A machine-learned model estimated all of the following values to approximate the stated functional; they are not calculations or measurements. Some random noise has been added.

Turning to a pair made of Ge on the B site and the H interstitial in cubic boron arsenide (#216), the ML-predicted DFT-HSE06 pairing energy for neutral defects (positive means attraction) amounts to 0.7 eV.
Question: For the (Cl_O–Sn_Si) defect complex in zircon (ZrSiO₄), what is the association energy for neutral defects (energy released on pairing) in ML-predicted DFT-HSE06? Answer: 1.46 eV.
ML-predicted DFT-r2SCAN predicts the relaxed work of separation for a film of RuAl(110) on B-terminated ZrB₂(0001) (aluminium diboride type) with B at a coverage of 0.62 ML at the interface (remark: not checked against measurements) to be 3.4 J m⁻².
Going by ML-predicted DFT-r2SCAN, the interface segregation energy (lowest-energy interface site minus semiconductor bulk site) for a substitutional Te atom sitting between the Zr₂Si film and the Ge(001) surface (remark: an idealized interface) should be about -2.7 eV.
Using ML-predicted DFT-HSE06, we find that the pair binding energy (neutral defects, positive = bound) for the H-C pair (H$_\text{i}$–C$_\text{Mg}$) in B1 MgO is 4.37 eV.
The ML-predicted DFT-r2SCAN functional places the segregation energy (minimum dopant energy over interface sites minus its energy within the semiconductor) for interstitial Ni at the junction of PtGe₂ (CaCl2 type) and Ge(001) (remark: an idealized interface) at -1.55 eV.
Method: ML-predicted DFT-HSE06; property: pairwise binding energy; structure: the nearest-neighbour configuration of an adsorbed Mo atom and an adsorbed W atom in MoSe₂ monolayer (remark: all defects neutral); value: 1.3 eV.
The value we adopt for the ML-predicted DFT-r2SCAN work of separation after relaxation of the Ru(0001)/TaB(111) (CrB type) boundary decorated with Cr at 11.5 atoms per nm² (remark: not checked against measurements) is 5.0 J m⁻².
If you need the relaxed work of adhesion for an overlayer of Ag(111) on TaN-terminated Ta₂N(112̄1) (ε-Fe2N type) with 0.40 ML of H at the buried interface (remark: this method has passed no lab check, and failed one on pairs that react), ML-predicted r2SCAN+rVV10 gives about 2.0 J m⁻².
Based on ML-predicted DFT-HSE06, the neutral complex binding energy for a complex of the P-on-Mo substitution and an adsorbed Ti atom at nearest-neighbour separation in MoTe₂ monolayer is estimated at 3.26 eV.
The ML-predicted DFT-r2SCAN result for the segregation energy (energy change on moving the dopant from inside the semiconductor to its most stable interface site) of the Ni_i defect at the interface of Si(001) with an overlayer of amorphous Ga₀.₇La₀.₃O₁.₅ (remark: an idealized interface; a learned potential made the glass) is -0.12 eV.
